Approximate values from a learned model for possibly hypothetical materials (not simulated directly):

We ran ML-DD-RSH-CAM on the point defect N_{Ca} in orthorhombic calcium erbium sulfide (space group Pmma) (remark: further charges may be stable; 4f levels left out) and found that its (1-/0) charge transition level below the CBM is 1.48 eV.
When the point defect N_{O} in tetragonal YCuOSe (space group P4/nmm) is calculated with ML-HSE06 (remark: further charges may be stable), the (1-/0) charge transition level below the CBM is 2.49 eV.
When V on Al's site in MgSn(AlO3)2 (space group R-3) is calculated with ML-HSE06 (remark: further charges may be stable), the (1-/0) charge transition level below the CBM is 0.85 eV.
We ran ML-HSE06 on the point defect Li_{Ca} in orthorhombic intermetallic SrCaSn (space group Pnma) (remark: further charges may be stable) and found that its (1-/0) charge transition level below the CBM is 0.64 eV.
When the point defect Si_{N} in tetragonal BeCN2 (space group I4_122) is calculated with ML-HSE06 (remark: further charges may be stable), the (1-/0) charge transition level below the CBM is 2.13 eV.
We ran ML-HSE06 on the point defect Ge_{Sb} in tetragonal Al2SbAs (space group P-4m2) (remark: further charges may be stable) and found that its (1-/0) charge transition level below the CBM is 1.21 eV.
When the point defect F_{S} in monoclinic Cu2ZnSiTe3S (space group Cm) is calculated with ML-r2SCAN with HSE06 band edges (remark: further charges may be stable), the (1-/0) charge transition level below the CBM is 0.35 eV.
We ran ML-r2SCAN with HSE06 band edges on the point defect W_{Nb} in trigonal BaNbSbO6 (space group P-31c) (remark: further charges may be stable) and found that its (1-/0) charge transition level below the CBM is 0.19 eV.
When Na vacancy in Na3Sc2NpS6 (space group C2/m) is calculated with ML-DD-RSH-CAM (remark: further charges may be stable), the (1-/0) charge transition level below the CBM is 1.73 eV.
When the point defect Vac_{Cu} in monoclinic Cu2InGaTe2Se2 (space group C2) is calculated with ML-r2SCAN+rVV10 with HSE06 band edges (remark: further charges may be stable), the (1-/0) charge transition level below the CBM is 0.98 eV.
When Be on B's site in LaSiBO5 (space group P31) is calculated with ML-r2SCAN with HSE06 band edges (remark: further charges may be stable), the (1-/0) charge transition level below the CBM is 5.80 eV.
When the point defect F_{Se} in trigonal AgGaP2Se6 (space group P-31c) is calculated with ML-HSE06 (remark: further charges may be stable), the (1-/0) charge transition level below the CBM is 0.64 eV.